The numbers that follow are not calculations or measurements: all are machine-learned estimates of what the specified method would give. Some random noise has been added.

The interfacial work of separation for an overlayer of Nb(110) on MgO(001) (rock salt type) with an amount of sulfur equivalent to 0.56 ML at the buried interface (remark: not checked against measurements), according to ML-estimated r²SCAN, is 0.4 J/m².
Using ML-estimated HSE06, we find that the E_bind (neutral defects, energy released on pairing) for Pt on Ge's site next to Sb on Ge's site in zinc-blende SiGe (F-43m, an ordered alloy) is 1.2 eV.
Based on ML-estimated r²SCAN, the solute segregation energy (energy with the dopant at its preferred interface site less that with it in the semiconductor) for Ti₃Pt₅ on Si(110) with nitrogen substituting for Si at the interface (remark: an idealized interface) is estimated at -1.6 eV.
For the work of separation of ZnO(101̄0) (wurtzite type) coated with Rh(111), with 7.0e14 atoms/cm² of oxygen at the boundary (remark: not checked against measurements), ML-estimated r²SCAN yields 0.3 J/m².
The ML-estimated HSE06 binding energy of the complex (isolated defects minus complex) for neutral pair from neutral constituents for a substitutional barium atom adjacent to the tantalum interstitial in diamond cubic Si (Fd-3m) is 2.75 eV.
According to ML-estimated r2SCAN+rVV10, the separation energy per unit area (after relaxation, impurity kept on the side that minimizes the energy) for the TiN(001)/TaN(101̄0) (tungsten carbide structure) interface after the addition of 7.1 atoms of nitrogen per square nanometre (remark: this method has passed no lab check, and failed one on pairs that react) equals about 0.50 J/m².
According to ML-estimated r2SCAN+rVV10, the work of separation (relaxed separated slabs minus the joined interface, per unit area, with the impurity on its preferred side) for the Cu(111)/Ta-terminated Ta₂N(0001) (ε-Fe2N type) stack with fluorine at a dose of 1.1e15 cm^-2 between the layers (remark: this method has passed no lab check, and failed one on pairs that react) equals 0.3 J/m².
With ML-estimated r²SCAN, the separation energy per unit area (after relaxation, impurity kept on the side that minimizes the energy) for a film of Ni(001) on CaF₂(111) (fluorite type) with a sheet density of 1.1e15 boron atoms per cm² at the interface (remark: not checked against measurements) is 0.1 J/m².
ML-estimated r²SCAN predicts the interfacial work of separation for the RuAl(110)/In₂O₃(110) (bixbyite structure) boundary decorated with 0.42 ML of chlorine (remark: not checked against measurements) to be 0.24 J/m².
Next is diamond cubic silicon (Fd-3m, #227) containing tungsten at an interstitial site attached to the Sn2V complex, where ML-estimated HSE06 puts the interstitial binding energy (relative to the existing neutral cluster and a distant neutral interstitial, positive if bound) at about 2.82 eV.
